| Formula | Symmetry | System | Functional | Remark | Result |
|---|---|---|---|---|---|
| orthorhombic Fe$_2$NbO$_8$Ta | Ccc2 | - | ML-r²SCAN+U and HSE06 | - | total (electronic + ionic) dielectric constant 51.4 |
| tetragonal Al$_3$Co$_2$Zn | P4/mmm | - | ML-DFT-HSE06 | - | predicted band gap E$_g$ 0.00 eV |
| orthorhombic AlCTa$_3$ | Cmcm | (1 3 0) facet | ML-DFT-r2SCAN | - | vacuum work function 4.50 eV |
| Ta–Fe–Mo glass (73 at.% Ta, 15 at.% Fe and 12 at.% Mo) | - | - | ML-DFT-r2SCAN | a learned potential made the glass | E$_{form}$ 0.17 eV per atom |
| Bi$_2$Se$_3$O$_{10}$(100) with a bcc W(110) overlayer | - | - | ML-r²SCAN+rVV10 | this method failed a lab check | W$_{sep}$ 3.76 J/m² |
| Yb$_3$Si$_5$ on an AlGaN$_2$(0001) substrate | - | - | ML-DFT-r2SCAN | - | interface energy E$_{int}$ 0.96 J/m² |
| tetragonal AgGa$_5$S$_8$ | P$\bar{4}$2m | - | ML-HSE06 with spin-orbit coupling where it matters, averaged at 300 K, over all directions | - | ⟨m$_h$*⟩ (HSE06) 1.37 m₀ |
| cubic CaCoH$_4$Mg | P2$_1$3 | - | ML-DFT-r2SCAN | - | total (electronic + ionic) dielectric constant 17.3 |
| monoclinic CrGaS$_3$ | C2/c | - | ML-DFT-HSE06 | - | electronic contribution to the dielectric constant 7.08 |
| BaSrTi$_2$O$_6$(100) [perovskite (110)] contacted by Ni$_3$P(110) | - | - | ML-r²SCAN+rVV10 with HSE06 band edges | this method failed a lab check | n-type barrier height 0.19 eV |
| tungsten in tantalum at 550 K | - | - | ML-DFT-r2SCAN | - | Gibbs free energy of grain boundary segregation -0.14 eV |
| triclinic O$_8$Sc$_2$V$_3$ | P$\bar{1}$ | - | ML-r²SCAN+U | without LO-TO splitting | highest optical phonon frequency at Γ 695 cm⁻¹ |
| Rb2CoMo3O8 | P1 | - | ML-DFT-r2SCAN | - | predicted band gap E$_g$ 0.44 eV |
| triclinic Au$_2$Pt | P1 | (0 1 0) facet | ML-RPBE | - | E$_{ads}$(H) from RPBE -0.13 eV |
| W3Te4S2 | C2/c | - | ML-r²SCAN+rVV10 | - | heat of formation -0.38 eV per atom |
| tetragonal LiMgSe | I4/mmm | at 300 K | ML-DFT-r2SCAN | - | κ$_L$ (isotopically pure) 4.2 W/m-K |
| amorphous Ge–Te–Se (38 at.% Ge, 42 at.% Te and 20 at.% Se) | - | - | ML-r²SCAN+rVV10 | a learned potential made the glass | Young modulus 22.4 GPa |
| Ba2IrSbN | P-421m | (104) surface | ML-DFT-r2SCAN | - | surface energy 0.58 J/m² |
| Cr3Si on ZnSe(001) | - | - | ML-DFT-r2SCAN | - | interface energy E$_{int}$ 2.09 J/m² |
| VFeAlC | P-3m1 | - | ML-DFT-PBEsol | - | ρ(300 K) 33.3 μΩ cm |
| rhombohedral PbSe$_6$W$_2$ | R$\bar{3}$m | - | ML-DFT-r2SCAN | - | bulk modulus K 32.1 GPa |
| VS$_4$(11$\bar{1}$) contacted by Cs(110) | - | - | ML-r²SCAN+rVV10 with HSE06 band edges | this method failed a lab check | n-type barrier height 0.44 eV |
| tetragonal Ca$_8$Cs$_4$Ge$_3$S$_{14}$ | P4mm | - | ML-r²SCAN+rVV10 | - | bulk modulus K 38.2 GPa |
| Sn(100) in contact with IrO$_2$(100) | - | - | ML-r²SCAN+rVV10 | this method failed a lab check | W$_{sep}$ 2.37 J/m² |